Ba4Sr2Bi6O15 in P21/c
functional: ML-r²SCAN shifted to the HSE06 gap
ideal solar cell efficiency for a 0.5 μm thick absorber with direct absorption only: 5 %

BaSrY2Se4F2 in P4/nmm
functional: ML-r²SCAN+rVV10 shifted to the HSE06 gap
ideal solar cell efficiency for a 0.5 μm thick absorber with direct absorption only: 7 %

Rb2TlKF6 in Fm-3m
functional: ML-r²SCAN shifted to the HSE06 gap
ideal solar cell efficiency for a 0.5 μm thick absorber with direct absorption only: 0 %

C8H26F6O4Mo4Te in P-1
functional: ML-r²SCAN+rVV10 shifted to the HSE06 gap
ideal solar cell efficiency for a 0.5 μm thick absorber with direct absorption only: 5 %

Ba4ZrTe3S3 in P21/m
functional: ML-r²SCAN+rVV10 shifted to the HSE06 gap
ideal solar cell efficiency for a 0.5 μm thick absorber with direct absorption only: 18 %

Rb2CaInF7 in Imma
functional: ML-r²SCAN+U shifted to the HSE06 gap
ideal solar cell efficiency for a 0.5 μm thick absorber with direct absorption only: 0 %

C20H16Br2CuN8O2 in P-1
functional: ML-r²SCAN+rVV10 shifted to the HSE06 gap
ideal solar cell efficiency for a 0.5 μm thick absorber with direct absorption only: 2 %

Cr4SnO8 in F-43m
functional: ML-r²SCAN shifted to the HSE06 gap
ideal solar cell efficiency for a 0.5 μm thick absorber with direct absorption only: 2 %

In2GeSe in I-42d
functional: ML-r²SCAN shifted to the HSE06 gap
ideal solar cell efficiency for a 0.5 μm thick absorber with direct absorption only: 14 %

Sr2In2ZrS5 in C2/m
functional: ML-r²SCAN shifted to the HSE06 gap
ideal solar cell efficiency for a 0.5 μm thick absorber with direct absorption only: 12 %

C12H22As2O3S in P1
functional: ML-r²SCAN+rVV10 shifted to the HSE06 gap
ideal solar cell efficiency for a 0.5 μm thick absorber with direct absorption only: 0 %

Zn2HF3 in Amm2
functional: ML-r²SCAN shifted to the HSE06 gap
ideal solar cell efficiency for a 0.5 μm thick absorber with direct absorption only: 0 %

BaSrMgO4 in P21/m
functional: ML-r²SCAN+U shifted to the HSE06 gap
ideal solar cell efficiency for a 0.5 μm thick absorber with direct absorption only: 0 %

FeNd2O4 in I41/amd
functional: ML-r²SCAN+U shifted to the HSE06 gap
ideal solar cell efficiency for a 0.5 μm thick absorber with direct absorption only: 3 %

CoSn2F6 in P-1
functional: ML-r²SCAN+U+rVV10 shifted to the HSE06 gap
ideal solar cell efficiency for a 0.5 μm thick absorber with direct absorption only: 0 %

C36H38Ta4O2 in C2
functional: ML-r²SCAN+rVV10 shifted to the HSE06 gap
ideal solar cell efficiency for a 0.5 μm thick absorber with direct absorption only: 7 %

ZnMnF4 in P21/c
functional: ML-r²SCAN+U shifted to the HSE06 gap
ideal solar cell efficiency for a 0.5 μm thick absorber with direct absorption only: 0 %

Ba3Bi2O8 in R-3m
functional: ML-r²SCAN shifted to the HSE06 gap
ideal solar cell efficiency for a 0.5 μm thick absorber with direct absorption only: 5 %

Rb2TiSe3 in P-1
functional: ML-r²SCAN+rVV10 shifted to the HSE06 gap
ideal solar cell efficiency for a 0.5 μm thick absorber with direct absorption only: 17 %

GeOBr2 in Pnna
functional: ML-r²SCAN+rVV10 shifted to the HSE06 gap
ideal solar cell efficiency for a 0.5 μm thick absorber with direct absorption only: 0 %

MgIrF5 in C2/c
functional: ML-r²SCAN shifted to the HSE06 gap
ideal solar cell efficiency for a 0.5 μm thick absorber with direct absorption only: 0 %

GaRhCO6 in P42nm
functional: ML-r²SCAN shifted to the HSE06 gap
ideal solar cell efficiency for a 0.5 μm thick absorber with direct absorption only: 21 %

Mg6Bi3Sb in Pmmn
functional: ML-r²SCAN+rVV10 shifted to the HSE06 gap
ideal solar cell efficiency for a 0.5 μm thick absorber with direct absorption only: 15 %

MgGa2TiO6 in P2/c
functional: ML-r²SCAN shifted to the HSE06 gap
ideal solar cell efficiency for a 0.5 μm thick absorber with direct absorption only: 0 %

MgMoOF4 in Pbcm
functional: ML-r²SCAN+U shifted to the HSE06 gap
ideal solar cell efficiency for a 0.5 μm thick absorber with direct absorption only: 16 %

Li2PbBr6 in R-3
functional: ML-r²SCAN+rVV10 shifted to the HSE06 gap
ideal solar cell efficiency for a 0.5 μm thick absorber with direct absorption only: 20 %

Li3BaP2 in C2/m
functional: ML-r²SCAN shifted to the HSE06 gap
ideal solar cell efficiency for a 0.5 μm thick absorber with direct absorption only: 16 %

Be2CON2 in R-3m
functional: ML-r²SCAN+rVV10 shifted to the HSE06 gap
ideal solar cell efficiency for a 0.5 μm thick absorber with direct absorption only: 0 %

Ca2NiPoO6 in C2/m
functional: ML-r²SCAN+U shifted to the HSE06 gap
ideal solar cell efficiency for a 0.5 μm thick absorber with direct absorption only: 12 %

MgSi3Bi4Sb2Se10 in Aem2
functional: ML-r²SCAN shifted to the HSE06 gap + spin-orbit coupling
ideal solar cell efficiency for a 0.5 μm thick absorber with direct absorption only: 22 %

Mg16NS15 in Fmm2
functional: ML-r²SCAN shifted to the HSE06 gap
ideal solar cell efficiency for a 0.5 μm thick absorber with direct absorption only: 5 %

Nb(HTeO3)(TeO3) in Cc
functional: ML-r²SCAN+rVV10 shifted to the HSE06 gap
ideal solar cell efficiency for a 0.5 μm thick absorber with direct absorption only: 0 %